Surrogate-model predictions for possibly hypothetical materials (not simulated directly)

Crystal & Symmetry & System & Method & Remark & Result \\
\hline
Ba₄O₄Se₃ & Pm & nitrogen on the oxygen site (N_O) & ML-r²SCAN with HSE06 band edges & further charges may be stable & E_c − ε(+1/0) 2.12 eV \\
BaW2O4(PO4)2 & P21/c & - & ML-GW (G₀W₀@r²SCAN) & - & predicted E_g^dir (with SOC) 5.91 eV \\
Ba₂CaO₆Te (1 1 0) surface & Pnnm & from the bulk band edges & ML-r2SCAN meta-GGA & - & electron affinity 0.59 eV \\
C₈H₁₃MgBr₂N₅O₄ & P1̄ & - & ML-r²SCAN+rVV10 & - & longitudinal sound velocity 3.75 km/s \\
Ba6Mg5Ga & Cmmm & - & ML-r2SCAN meta-GGA & - & elastic tensor component C66 9.2 GPa \\
Bi₂NbRh₂Sc & Pmn2₁ & at 300 K & ML-r2SCAN meta-GGA & - & lattice thermal diffusivity (D_lat) 4.2 mm²/s \\
AlErTl & P4₂/mnm & - & ML-r2SCAN meta-GGA & - & imaginary part of the interband dielectric function at 1.5 eV 27.8 \\
CaO₆Sc₄ & Cmcm & - & ML-r2SCAN meta-GGA & - & ρ_calc 4.13 g/cc \\
Au₈PdPt₄ & I4/mmm & - & ML-r2SCAN meta-GGA & - & predicted electronic band gap E_g with SOC included 0.00 eV \\
LiRb₅Sb₂ & R3̄m & - & ML-r²SCAN + SOC & - & valence-band spin splitting 0.00 meV \\
C₃₀H₁₄F₁₀ & Pnma & - & ML-r²SCAN + SOC & - & electronic band gap at the r2SCAN+SOC level 2.64 eV \\
AgCuFe₃La₇Pd₂ & Amm2 & - & ML-r2SCAN meta-GGA & - & longitudinal sound velocity 3.21 km/s \\